Calculated results with some random noise added

crystal, symmetry, case, theory, remark, result
monoclinic HfO2, -, sulfur in place of one oxygen atom paired with interstitial copper, approximate HSE06, a level of S_O–Cu_i may be missing, complex binding energy for total charge +2 0.46 eV
diamond cubic Si, -, nearest-neighbor pair of substitutional Pt on the Si sublattice and a Ge_Si substitution, approximate HSE06, -, binding energy of the +1 complex -0.03 eV
α-Al2O3, R-3c, complex of substitutional La on the Al sublattice and Zn in place of one Al atom, approximate HSE06, La_Al–Zn_Al(+3) may not be converged; the host may rearrange around La_Al–Zn_Al(+2); the host may rearrange around La_Al–Zn_Al(+3), transition level above valence band (+3/+2) -0.4 eV
w-AlN, -, O-on-N substitution and the N_i defect on neighbouring sites, approximate HSE06, O_N–N_i(-2) has rearranged away from the named sites, ε(0/-2) referenced to the valence band edge 3.17 eV
Ga2O3, -, "Cl(i), q = +1, β-phase", approximate r2SCAN, -, kinetic barrier to long-range diffusion (along [0 1 0]) 0.23 eV
zinc-blende ZnSe, -, -2 state of Ca_Zn with a neighbouring V_Zn, approximate r2SCAN, The r2SCAN search in 128 sites also met a path whose top is at only about 1.3 eV, long-range migration barrier (in all three dimensions) 1.86 eV
4H-SiC, P63mc, 1NN complex of O at an interstitial site with one Si atom in place of a host C atom, approximate HSE06, -, binding energy of the pair in charge state -2 0.03 eV
HfZrO4, Pc, "nearest-neighbour configuration of a single O vacancy and Al occupying one Hf site, an ordered alloy", approximate HSE06, -, complex binding energy for total charge -3 0.18 eV
bulk 2H-WSe2, -, N_Se substitution next to a Ta_W substitution, approximate HSE06, -, fixed-charge binding energy for N_Se(0) + Ta_W(-1) + h⁺ → N_Se–Ta_W(0) 0.54 eV
cubic Sc2O3, -, Si in place of one Sc atom beside N substituting for O, approximate HSE06, N_O–Si_Sc(+6) may not be converged; the host may rearrange around N_O–Si_Sc(+6), complex binding energy for total charge +6 1.04 eV
wurtzite GaN, -, C_Ga-Mn_Ga complex, approximate HSE06, -, binding energy of the pair in charge state +1 -0.02 eV
Ti, P63/mmc, "W migration by the vacancy mechanism, hcp, on Ti's site, paired with a vacancy of Ti", approximate r2SCAN, -, migration barrier (within the (0 0 1) plane) 0.64 eV